Approximate values: calculated results with some random noise added.

Within the approximate HSE06 approximation, the (+1/0) thermodynamic transition level above the valence band edge for Sn-site Mg (Mg_Sn) in rutile tin(IV) oxide (P4_2/mnm, tetragonal) (remark: the host may rearrange around Mg_Sn(+1)) takes the value 0.76 eV.
The approximate HSE06 data give the (+2/+1) thermodynamic transition level above the valence band edge for a Sr–La defect pair (Sr_Hf–La_Zr) in hafnium zirconate (Pc, monoclinic, ordered alloy) (remark: the host may rearrange around La_Zr–Sr_Hf(+2); the host may rearrange around La_Zr–Sr_Hf(+1)) as 0.65 eV.
We report the approximate PBE0 (+1/0) thermodynamic transition level above the valence band edge for B-site Si (Si_B) in hexagonal boron nitride as 3.99 eV.
The (−1/−3) thermodynamic transition level above the valence band edge that approximate PBE0 assigns to an oxygen divacancy (V_O–V_O) in cubic yttrium(III) oxide (Ia-3, cubic) (remark: at or just beyond a band edge in HSE06) is about 6.18 eV.
The short answer is that the approximate HSE06 (+3/+2) thermodynamic transition level above the valence band edge for a N–Ca defect pair (N_O–Ca_Zr) in monoclinic zirconium oxide (P2_1/c, monoclinic) is 1.4 eV.
For the (+1/0) thermodynamic transition level above the valence band edge for N on O's site next to a vacancy of O in alpha-Al2O3 (R-3c), the approximate HSE06 value is about 4.1 eV.
The (0/−1) thermodynamic transition level above the valence band edge for N on Ge's site next to interstitial O in diamond-cubic Ge (Fd-3m), according to approximate HSE06, is 0.9 eV.
Result for Cl on O's site next to N on O's site in beta-Ga2O3 (C2/m), approximate HSE06 level, (+1/0) thermodynamic transition level above the valence band edge: about 1.68 eV.
The approximate HSE06 prediction for the (+1/−1) thermodynamic transition level above the valence band edge of a Li–Sn defect pair (Li_i–Sn_Hf) in m-hafnium dioxide is 4.3 eV.
The approximate r²SCAN data give the (0/−2) thermodynamic transition level above the valence band edge for a K–Ga defect pair (K_i–Ga_Si) in α-quartz silicon(IV) oxide (remark: the host may rearrange around Ga_Si–K_i(-2); some electrons of Ga_Si–K_i(-2) may be the host's own) as about 5.77 eV.
Our approximate PBE0 estimate of the (0/−1) thermodynamic transition level above the valence band edge for Ca on Y's site next to a vacancy of Y in cubic Y2O3 (Ia-3) (remark: the host may rearrange around Ca_Y–v_Y(0); the host may rearrange around Ca_Y–v_Y(-1)) is 1.57 eV.
Checked the approximate HSE06 (+1/−1) thermodynamic transition level above the valence band edge for an O–F defect pair (O_i–F_O) in hafnium zirconate (Pc, monoclinic, ordered alloy) (remark: the host may rearrange around F_O–O_i(+1); F_O–O_i(-1) has rearranged away from the named sites) and got 1.9 eV.
With approximate r²SCAN, the (0/−1) thermodynamic transition level above the valence band edge for a Mg–Mg defect pair (Mg_Al–Mg_Al) in w-aluminium nitride is about -0.27 eV.
The value we adopt for the approximate PBE0 (+3/+1) thermodynamic transition level above the valence band edge of a H–C defect pair (H_i–C_O) in bixbyite indium sesquioxide (Ia-3, cubic) (remark: the host may rearrange around C_O–H_i(+3)) is 2.82 eV.
Based on approximate PBE0, the (0/−1) thermodynamic transition level above the valence band edge for a vacancy–Sn defect pair (V_Hf–Sn_Hf) in monoclinic hafnium dioxide (remark: the host may rearrange around Sn_Hf–v_Hf(0); the host may rearrange around Sn_Hf–v_Hf(-1); Sn_Hf–v_Hf can rearrange into a lower defect) is estimated at 1.72 eV.
